NaSmSe2 in R-3m, Mg on Sm's site | ML-r2SCAN+rVV10 with HSE06 band edges (remark: further charges may be stable; 4f levels left out) | transition level above valence band (0/-1): 0.3 eV
barium hexafluoroantimonate in P-1, #2, interstitial hydrogen | ML-r2SCAN+rVV10 with HSE06 band edges (remark: further charges may be stable) | transition level above valence band (0/-1): 5.7 eV
Ce2GdTl2InSe3O4 in P-1, Sc on Gd's site | ML-HSE06 hybrid DFT (remark: further charges may be stable) | transition level above valence band (0/-1): 1.4 eV
CrCuO2 in P21/m, interstitial O | ML-HSE06 hybrid DFT (remark: further charges may be stable) | transition level above valence band (0/-1): 1.6 eV
AgBS2 in I-42d, #122, sulfur vacancy | ML-r2SCAN with HSE06 band edges (remark: further charges may be stable) | transition level above valence band (0/-1): 1.9 eV
FeGe4As4 in P1, #1, arsenic vacancy | ML-r2SCAN with HSE06 band edges (remark: further charges may be stable) | transition level above valence band (0/-1): 0.6 eV
ZnInAsTe in R3m, #160, substitutional manganese impurity at the indium site | ML-r2SCAN+rVV10 with HSE06 band edges (remark: further charges may be stable) | transition level above valence band (0/-1): 0.2 eV
C4HN5 in C2/m, #12, nitrogen self-interstitial | ML-r2SCAN with HSE06 band edges (remark: further charges may be stable) | transition level above valence band (0/-1): 2.8 eV